| Compound | Method | Remark | Result |
|---|---|---|---|
| β-(Al$_{0.375}$Ga$_{0.625}$)$_{2}$O$_{3}$/β-Al$_{1.25}$In$_{0.25}$Ga$_{0.5}$O$_{3}$ interface, strained to β-In$_{0.25}$Ga$_{1.75}$O$_{3}$ ($\bar{2}$01) | an ML model of a dielectric-dependent hybrid+SOC | this method failed a lab check | E$_{c}$(β-Al$_{1.25}$In$_{0.25}$Ga$_{0.5}$O$_{3}$) - E$_{c}$(β-Al$_{0.75}$Ga$_{1.25}$O$_{3}$) 0.23 eV |
| LaGaO3/YInO3 on CaZrO3(001) | an ML model of a dielectric-dependent hybrid+SOC | this method failed a lab check | E$_{c}$(YInO$_{3}$) - E$_{c}$(LaGaO$_{3}$) -0.53 eV |
| CaZrO$_{3}$/PbTiO$_{3}$ interface, strained to BiScO$_{3}$ (001) | an ML model of a dielectric-dependent hybrid+SOC | this method failed a lab check | E$_{c}$(PbTiO$_{3}$) - E$_{c}$(CaZrO$_{3}$) -2.26 eV |
| La$_{0.5}$Bi$_{0.5}$ScO$_{3}$/CaSnO$_{3}$ interface, strained to Ba$_{0.5}$Sr$_{0.5}$TiO$_{3}$ (001) | an ML model of a dielectric-dependent hybrid+SOC | this method failed a lab check | E$_{c}$(CaSnO$_{3}$) - E$_{c}$(La$_{0.5}$Bi$_{0.5}$ScO$_{3}$) -0.48 eV |
| LaGa0.25Y0.75O3/Ba0.5Pb0.5Hf0.5Ti0.5O3 on SrTiO3(001) | an ML model of a dielectric-dependent hybrid+SOC | this method failed a lab check | E$_{c}$(Ba$_{0.5}$Pb$_{0.5}$Hf$_{0.5}$Ti$_{0.5}$O$_{3}$) - E$_{c}$(LaGa$_{0.25}$Y$_{0.75}$O$_{3}$) -2.46 eV |
| β-Ga$_{2}$O$_{3}$/β-Al$_{1.25}$In$_{0.5}$Ga$_{0.25}$O$_{3}$ interface, strained to β-Al$_{1.25}$Ga$_{0.75}$O$_{3}$ (010) | an ML model of a dielectric-dependent hybrid+SOC | this method failed a lab check | E$_{c}$(β-Al$_{1.25}$In$_{0.5}$Ga$_{0.25}$O$_{3}$) - E$_{c}$(β-Ga$_{2}$O$_{3}$) 0.32 eV |
| SrHf$_{0.5}$Ti$_{0.5}$O$_{3}$/Ba$_{0.5}$Sr$_{0.5}$GeO$_{3}$ interface, strained to SrGeO$_{3}$ (001) | an ML model of a dielectric-dependent hybrid+SOC | this method failed a lab check | E$_{c}$(Ba$_{0.5}$Sr$_{0.5}$GeO$_{3}$) - E$_{c}$(SrHf$_{0.5}$Ti$_{0.5}$O$_{3}$) -2.66 eV |
| SrTiO$_{3}$/K$_{0.5}$Ag$_{0.5}$Ta$_{0.75}$Sb$_{0.25}$O$_{3}$ interface, strained to YScO$_{3}$ (001) | an ML model of a dielectric-dependent hybrid+SOC | this method failed a lab check | E$_{c}$(K$_{0.5}$Ag$_{0.5}$Ta$_{0.75}$Sb$_{0.25}$O$_{3}$) - E$_{c}$(SrTiO$_{3}$) 0.13 eV |
| SrSnO$_{3}$/BiLuO$_{3}$ interface, strained to SrGeO$_{3}$ (001) | an ML model of a dielectric-dependent hybrid+SOC | this method failed a lab check | E$_{c}$(BiLuO$_{3}$) - E$_{c}$(SrSnO$_{3}$) 0.68 eV |
| Na$_{0.5}$Ag$_{0.5}$NbO$_{3}$/KTa$_{0.5}$Nb$_{0.5}$O$_{3}$ interface, strained to SrTiO$_{3}$ (001) | an ML model of a dielectric-dependent hybrid+SOC | this method failed a lab check | E$_{c}$(KTa$_{0.5}$Nb$_{0.5}$O$_{3}$) - E$_{c}$(Na$_{0.5}$Ag$_{0.5}$NbO$_{3}$) 0.05 eV |
| PbTiO$_{3}$/PbHf$_{0.5}$Ti$_{0.5}$O$_{3}$ interface, strained to Sr$_{0.5}$Ca$_{0.5}$GeO$_{3}$ (001) | an ML model of a dielectric-dependent hybrid+SOC | this method failed a lab check | E$_{c}$(PbHf$_{0.5}$Ti$_{0.5}$O$_{3}$) - E$_{c}$(PbTiO$_{3}$) 0.60 eV |
| La0.5Bi0.5InO3/SrSnO3 on GdScO3(001) | an ML model of a dielectric-dependent hybrid+SOC | this method failed a lab check | E$_{c}$(SrSnO$_{3}$) - E$_{c}$(La$_{0.5}$Bi$_{0.5}$InO$_{3}$) -0.97 eV |
| SrZr$_{0.5}$Ti$_{0.5}$O$_{3}$/PbTiO$_{3}$ interface, strained to PbHfO$_{3}$ (001) | an ML model of a dielectric-dependent hybrid+SOC | this method failed a lab check | E$_{c}$(PbTiO$_{3}$) - E$_{c}$(SrZr$_{0.5}$Ti$_{0.5}$O$_{3}$) -0.97 eV |
| BiScO$_{3}$/PbTiO$_{3}$ interface, strained to PrScO$_{3}$ (001) | an ML model of a dielectric-dependent hybrid+SOC | this method failed a lab check | E$_{c}$(PbTiO$_{3}$) - E$_{c}$(BiScO$_{3}$) -0.84 eV |
| AgTa0.75Nb0.25O3/KTaO3 on Ba0.5Pb0.5HfO3(001) | an ML model of a dielectric-dependent hybrid+SOC | this method failed a lab check | E$_{c}$(KTaO$_{3}$) - E$_{c}$(AgTa$_{0.75}$Nb$_{0.25}$O$_{3}$) 0.14 eV |
| β-(Al$_{0.75}$In$_{0.25}$)$_{2}$O$_{3}$/β-AlIn$_{0.25}$Ga$_{0.75}$O$_{3}$ interface, strained to β-Ga$_{2}$O$_{3}$ (010) | an ML model of a dielectric-dependent hybrid+SOC | this method failed a lab check | E$_{c}$(β-AlIn$_{0.25}$Ga$_{0.75}$O$_{3}$) - E$_{c}$(β-Al$_{1.5}$In$_{0.5}$O$_{3}$) -0.19 eV |